Machine-learning estimates, not calculations

- Ge, Na-Te pair (Naᵢ–Te_Ge): estimated HSE06 binding energy E_b (positive means attraction) for Te_Ge²⁺ + Naᵢ⁺ + 2 e⁻ → (Te_Ge–Naᵢ)⁺ 0.13 eV
- α-Al₂O₃ (R-3c), vacancy-Sr pair (V_Al–Sr_Al): ML-HSE06 binding energy E_b (positive means attraction) for neutral defects 2.31 eV
- InP, H-La pair (Hᵢ–La_In): ML-predicted HSE06 (remark: shallow levels aren't counted) (+/−) CTL above the VBM 1.34 eV
- monoclinic HfO₂, Fe-Al pair (Fe_Hf–Al_Hf): surrogate HSE06 binding energy E_b (positive means attraction) for Al_Hf⁰ + Fe_Hf⁺ → (Al_Hf–Fe_Hf)⁺ 0.55 eV
- HfZrO4 (Pc), P on Zr's site next to interstitial H, an ordered alloy: surrogate HSE06 (remark: shallow levels aren't counted) (0/−) CTL above the VBM 5.06 eV
- ZnSe (F-43m), Fe migration by the vacancy mechanism, zinc-blende, on Zn's site, paired with a vacancy of Zn, charge 0: ML-estimated HSE06 migration barrier 1.53 eV
- 2H-WS2 (P63/mmc), vacancy of W next to interstitial F: ML-estimated HSE06 (remark: shallow levels aren't counted) (2−/3−) CTL above the VBM 1.21 eV
- 2H-MoS2 (P63/mmc), Nb on Mo's site next to interstitial Cl: surrogate HSE06 (remark: shallow levels aren't counted) (0/−) CTL above the VBM 1.28 eV